# A fitted model's guesses for materials that may not exist (not first-principles results)

## ScGaAl2S6 in C2/c, Ga migration by the interstitial mechanism, charge: 2, path: the easiest
ML-HSE06 on a learned potential's paths results
E<sub>mig</sub>: 0.85 eV

## BO in P-6m2, No. 187, vacancy-mediated B self-diffusion, path: the easiest
ML-r²SCAN on a learned potential's paths results
E<sub>mig</sub>: 1.66 eV

## BiOTeZn in P4/nmm, No. 129, vacancy-mediated Zn self-diffusion, ion charge: 1, path: the easiest
ML-r²SCAN on a learned potential's paths results
E<sub>mig</sub>: 0.72 eV

## CrCuS<sub>3</sub>Sr in P2<sub>1</sub>/m, No. 11, interstitial S diffusion, path: the easiest
ML-r²SCAN+rVV10 on a learned potential's paths results
E<sub>mig</sub>: 0.53 eV

## HgRuO3 in R-3m, O migration by the vacancy mechanism, path: the easiest
ML-r²SCAN on a learned potential's paths results
E<sub>mig</sub>: 1.27 eV

## Al<sub>2</sub>As<sub>3</sub>In in P-4m2, No. 115, interstitial In diffusion, ion charge: 3, path: the easiest
ML-HSE06 on a learned potential's paths results
E<sub>mig</sub>: 0.84 eV

## CaZnO2 in Pmc21, Ca migration by the vacancy mechanism, charge: 2, path: the easiest
ML-r²SCAN on a learned potential's paths results
E<sub>mig</sub>: 0.87 eV

## C<sub>11</sub>H<sub>19</sub>N<sub>3</sub>O<sub>3</sub> in P1, No. 1, interstitial N diffusion, ion charge: 2, path: the easiest
ML-r²SCAN+rVV10 on a learned potential's paths results
E<sub>mig</sub>: 0.67 eV

## IrMn<sub>2</sub>Pa in P2<sub>1</sub>/m, No. 11, vacancy-mediated Mn self-diffusion, path: the easiest
ML-r²SCAN on a learned potential's paths results
E<sub>mig</sub>: 0.94 eV

## MgS<sub>4</sub>Zn<sub>3</sub> in I4/mmm, No. 139, interstitial S diffusion, path: the easiest
ML-HSE06 on a learned potential's paths results
E<sub>mig</sub>: 0.34 eV

## zircon-type yttrium orthovanadate, vacancy-mediated Y self-diffusion, ion charge: 3, path: the easiest
ML-r²SCAN on a learned potential's paths results
E<sub>mig</sub>: 2.43 eV

## ScP in F-43m, Sc migration by the vacancy mechanism, charge: 3, path: the easiest
ML-r²SCAN+rVV10 on a learned potential's paths results
E<sub>mig</sub>: 1.00 eV

## Ga<sub>2</sub>O<sub>7</sub>Si<sub>2</sub> in C2/m, No. 12, vacancy-mediated Ga self-diffusion, ion charge: 3, path: the easiest
ML-HSE06 on a learned potential's paths results
E<sub>mig</sub>: 1.48 eV

## MgTe<sub>8</sub>Zn<sub>7</sub> in P3m1, No. 156, interstitial Mg diffusion, ion charge: 2, path: the easiest
ML-HSE06 on a learned potential's paths results
E<sub>mig</sub>: 0.60 eV

## AlCuS<sub>6</sub>Te<sub>2</sub>Zn<sub>6</sub> in Cm, No. 8, vacancy-mediated Zn self-diffusion, ion charge: 1, path: the easiest
ML-r²SCAN+rVV10 on a learned potential's paths results
E<sub>mig</sub>: 0.87 eV

## As<sub>3</sub>In<sub>4</sub>Sb in P-43m, No. 215, interstitial As diffusion, path: the easiest
ML-r²SCAN+rVV10 on a learned potential's paths results
E<sub>mig</sub>: 0.59 eV

## Ba<sub>3</sub>C<sub>2</sub>F<sub>5</sub>LaN<sub>4</sub> in Cm, No. 8, interstitial F diffusion, ion charge: -1, path: the easiest
ML-HSE06 on a learned potential's paths results
E<sub>mig</sub>: 0.35 eV

## YNb3Fe8 in P3m1, Nb migration by the interstitial mechanism, path: the easiest
ML-r²SCAN on a learned potential's paths results
E<sub>mig</sub>: 0.69 eV

## LaS<sub>2</sub>U in R-3m, No. 166, interstitial La diffusion, path: the easiest
ML-r²SCAN+rVV10 on a learned potential's paths results
E<sub>mig</sub>: 0.83 eV

## PdSn<sub>2</sub> in Fm-3m, No. 225, vacancy-mediated Sn self-diffusion, path: the easiest
ML-r²SCAN on a learned potential's paths results
E<sub>mig</sub>: 0.53 eV

## Ca3Pt3Ge in Cmcm, Ca migration by the vacancy mechanism, path: the easiest
ML-r²SCAN on a learned potential's paths results
E<sub>mig</sub>: 0.71 eV

## Al<sub>3</sub>O<sub>6</sub>Y in Ia-3, No. 206, interstitial Al diffusion, ion charge: 3, path: the easiest
ML-HSE06 on a learned potential's paths results
E<sub>mig</sub>: 1.55 eV

## HfS<sub>6</sub>Sc<sub>4</sub>Ti<sub>2</sub> in Cc, No. 9, vacancy-mediated S self-diffusion, path: the easiest
ML-r²SCAN on a learned potential's paths results
E<sub>mig</sub>: 2.72 eV

## K2ThCl6 in C2/c, Cl migration by the interstitial mechanism, charge: -1, path: the easiest
ML-HSE06 on a learned potential's paths results
E<sub>mig</sub>: 0.38 eV

## HoMnPS in P21/c, Mn migration by the vacancy mechanism, charge: 2, path: the easiest
ML-r²SCAN+rVV10 on a learned potential's paths results
E<sub>mig</sub>: 1.34 eV

## ruthenium monoboride (RuB) in P6<sub>3</sub>/mmc, No. 194, vacancy-mediated B self-diffusion, path: the easiest
ML-r²SCAN on a learned potential's paths results
E<sub>mig</sub>: 0.98 eV

## CuO<sub>8</sub>SrW<sub>2</sub> in C2/m, No. 12, interstitial Cu diffusion, ion charge: 1, path: the easiest
ML-r²SCAN on a learned potential's paths results
E<sub>mig</sub>: 0.75 eV

## InTa3N6 in P21/m, N migration by the vacancy mechanism, path: the easiest
ML-r²SCAN on a learned potential's paths results
E<sub>mig</sub>: 1.15 eV

## C<sub>13</sub>H<sub>9</sub>N<sub>3</sub>O in Cc, No. 9, vacancy-mediated C self-diffusion, ion charge: 2, path: the easiest
ML-HSE06 on a learned potential's paths results
E<sub>mig</sub>: 0.97 eV

## Cl<sub>6</sub>NaRbTh in P-31c, No. 163, vacancy-mediated Cl self-diffusion, ion charge: -1, path: the easiest
ML-r²SCAN+rVV10 on a learned potential's paths results
E<sub>mig</sub>: 0.47 eV

## Ba<sub>2</sub>Ca<sub>2</sub>OTa<sub>2</sub> in I4/mmm, No. 139, interstitial Ba diffusion, ion charge: 2, path: the easiest
ML-HSE06 on a learned potential's paths results
E<sub>mig</sub>: 0.30 eV

## CsMnSe<sub>3</sub>Y in Cmcm, No. 63, vacancy-mediated Cs self-diffusion, ion charge: 1, path: the easiest
ML-r²SCAN on a learned potential's paths results
E<sub>mig</sub>: 0.79 eV